README: all listed values are machine-learned estimates of what the stated method would give and should not be cited as calculations or measurements. Some random noise has been added.

ML-HSE06 puts the full dissociation energy (cost of separating the cluster into a vacancy and individual dopants, all neutral) for a dopant-vacancy complex of composition CSbV in germanium at about 1.5 eV.
The short answer is that the ML-r2SCAN impurity-modified work of separation for the In(101)-on-SiO2(101) (α-cristobalite structure) interface carrying 12.2 F atoms per square nanometre (remark: not checked against measurements) is 0.0 J/m².
The ML-HSE06 data give the binding energy for a pair of adjacent defects in zinc-blende GaAs comprising one N atom in place of a host As atom and an extra Ni atom between lattice sites (remark: all defects neutral) as 0.9 eV.
ML-r2SCAN segregation energy per atom (most stable interface position minus a position inside the semiconductor) for interstitial Nb at the interface that Si(110) forms with PdGa5 (remark: an idealized interface): -2.3 eV.
The ML-r2SCAN result for the solute segregation energy (energy with the dopant at its preferred interface site less that with it in the semiconductor) of an extra Ru atom between lattice sites at the interface of Zn on Si(110) (remark: an idealized interface) is -1.6 eV.
ML-HSE06 puts the trapping energy (energy released when the neutral cluster binds one more neutral interstitial) for the complex formed when interstitial B joins a vacancy with four Ga on neighbouring lattice sites in silicon at 3.52 eV.
Entry for interstitial Pd sitting between the TaNi2 (relaxed from COD 1522278) film and the Ge(111) surface (remark: an idealized interface): ML-r2SCAN segregation energy (minimum dopant energy over interface sites minus its energy within the semiconductor) = -2.1 eV.
For reference, the ML-HSE06 pair stabilization energy (energy saved by combining two neutral defects into a neutral complex) for the nearest-neighbour configuration of one H atom in an interstitial position and the H interstitial in θ-Al2O3 is 1.0 eV.
For a complex of F at an interstitial site and the H-on-Si substitution at nearest-neighbour separation in SiGe, ordered as zinc blende (the real alloy is random) (remark: all defects neutral), the defect-pair binding energy expected from ML-HSE06 is 1.8 eV.
Q: What is the ML-r2SCAN+rVV10 relaxed work of separation (cost per unit area of detaching the film, with the impurity on the more favourable face) for an overlayer of In(101) on B-ended aluminium diboride-type MgB2(0001) with 6.8 Cl atoms per square nanometre at the buried interface (remark: this method has passed no lab check, and failed one on pairs that react)? A: 1.0 J/m².
The ML-r2SCAN value of the segregation energy (negative when the best interface site is more stable than a site inside the semiconductor) for a single Ni interstitial at the interface between ZrSi and Ge(001) (remark: an idealized interface) is -2.3 eV.
With exchange and correlation described by ML-HSE06, the complex binding energy (sum of the two neutral formation energies minus that of the neutral pair) for the nearest-neighbour configuration of interstitial Cl and Li at an interstitial site in germanium is about 0.0 eV.
ML-r2SCAN energy of segregation (dopant at the optimal interface site minus dopant in the semiconductor) for one Ni atom in an interstitial position at the interface of NbGe2 on Si(001) (remark: an idealized interface): -1.7 eV.
In ML-HSE06, the pair dissociation energy (energy needed to split the neutral pair into isolated neutral defects) associated with one Ru atom in place of a host Si atom in the first coordination shell of O at an interstitial site in Si (Fd-3m) is 0.05 eV.
For the Sc(0001)/MgAl2O4(001) (spinel structure) interface with H impurities at 1.3e15 cm⁻² (remark: not checked against measurements), the relaxed interfacial work of separation at the ML-r2SCAN level of theory is about 0.4 J/m².
Going by ML-r2SCAN+rVV10, the relaxed work of separation (impurity left on the energetically preferred surface) for Au(001)/PtCoO2(01-12) (delafossite structure) with 2.3 atoms of H per square nanometre between film and substrate (remark: this method has passed no lab check, and failed one on pairs that react) should be about 1.7 J/m².
With ML-HSE06, the binding energy (separated minus paired, all defects neutral) for H at a site normally held by P as a nearest neighbour of F at an interstitial site in zinc-blende GaP is 2.9 eV.
Turning to the B_i defect at the interface between Zr2Cu and Si(001) (remark: an idealized interface), the ML-r2SCAN segregation energy (energy change on moving the dopant from inside the semiconductor to its most stable interface site) amounts to -4.68 eV.
